Surrogate-model predictions

formula  theory  remark  interfacial work of separation [J/m²]
AgInS2(101) [I-42d]/HfSiO4(100) [I41/amd]  surrogate r2SCAN+rVV10  -  0.5
Be(0001)/VSi2(0001) (C40 structure) interface  surrogate r2SCAN+rVV10  this method has passed no lab check, and failed one on pairs that react  2.9
Im-3m V(100) on I4/mcm Ni2B(101)  surrogate r2SCAN+rVV10  -  4.7
Fm-3m Cu(100) on P63/mcm Ta5N6(10-10)  surrogate r2SCAN+rVV10  -  3.6
CaSb2O6(10-11) [P-31m]/CsO(011) [Immm]  surrogate r2SCAN+rVV10  -  0.5
ZrNi3(10-11) [P63/mmc]/K3Sb(10-10) [P63/mmc]  surrogate r2SCAN+rVV10  this method failed a lab check: work of separation  1.2
Co2Al9(001) [P21/c]/ScPtSb(100) [F-43m]  surrogate r2SCAN+rVV10  this method failed a lab check: work of separation  2.5
I-42d ZnSnP2(110) on Fddd InOF(100)  surrogate r2SCAN+rVV10  -  1.4